Estimated by a model fitted to DFT

- polar orthorhombic HfO2, As_O-Y_Hf pair: ML-estimated HSE06 (remark: shallow levels aren't counted) transition level above valence band (+6/+4) 1.16 eV
- alpha-quartz SiO2, B_Si-Te_O pair: estimated HSE06 (remark: shallow levels aren't counted) 0/-1 ionization level above the VBM 3.96 eV
- Si-I, Cr_i-Cr_i complex: ML-HSE06 (remark: shallow levels aren't counted) transition level above valence band (+2/+1) 0.51 eV
- tetragonal SrTiO3 (space group I4/mcm), Na on Ti's site next to interstitial Be: estimated HSE06 (remark: shallow levels aren't counted) +1/-1 level, VBM-referenced 0.98 eV